Calculated results with some random noise added

Formula	Space group	Case	Functional	Remark	Result
alpha-quartz germania	P3121	nearest-neighbor Vac(O)–Si(Ge) pair	approximate HSE06	Si_Ge–v_O(+2) may not be converged	(+2/0) thermodynamic transition level above the valence band edge 3.32 eV
ferroelectric orthorhombic hafnia	-	nearest-neighbor N(O)–N(O) pair	approximate HSE06	-	(+3/+2) thermodynamic transition level above the valence band edge 2.17 eV
rutile tin dioxide	-	nearest-neighbor Sb(Sn)–N(O) pair	approximate HSE06	-	(+1/0) thermodynamic transition level above the valence band edge 1.75 eV
m-zirconium dioxide	-	nearest-neighbor H(i)–C(O) pair	approximate HSE06	C_O–H_i(+7) may not be converged; C_O–H_i(+5) may not be converged	(+7/+5) thermodynamic transition level above the valence band edge 2.3 eV
alpha-aluminum oxide	R-3c	nearest-neighbor Vac(Al)–Hf(Al) pair	approximate HSE06	-	(0/-1) thermodynamic transition level above the valence band edge 1.43 eV
gallium phosphide	-	nearest-neighbor Vac(Ga)–S(P) pair	approximate HSE06	-	(-1/-2) thermodynamic transition level above the valence band edge 1.12 eV
cubic Sc2O3	Ia-3	N on O's site next to Zr on Sc's site	approximate HSE06	-	(+2/+1) thermodynamic transition level above the valence band edge 1.29 eV
aluminum nitride	-	nearest-neighbor Vac(N)–O(N) pair	approximate HSE06	-	(0/-1) thermodynamic transition level above the valence band edge 4.57 eV
alpha-quartz silica	P3221	nearest-neighbor Vac(O)–Vac(O) pair	approximate HSE06	v_O–v_O(+2) may not be converged	(+2/0) thermodynamic transition level above the valence band edge 2.89 eV
A-lanthana	-	nearest-neighbor Vac(O)–Vac(O) pair	approximate HSE06	v_O–v_O(+4) may not be converged	(+4/+3) thermodynamic transition level above the valence band edge 3.11 eV
zircon-type hafnium silicate	-	nearest-neighbor N(O)–La(Hf) pair	approximate HSE06	La_Hf–N_O(+4) may not be converged; the host may rearrange around La_Hf–N_O(+3); the host may rearrange around La_Hf–N_O(+4)	(+4/+3) thermodynamic transition level above the valence band edge 1.25 eV
Si2N2O	Cmc21	Al on Si's site next to N on O's site	approximate HSE06	-	(0/-1) thermodynamic transition level above the valence band edge 1.69 eV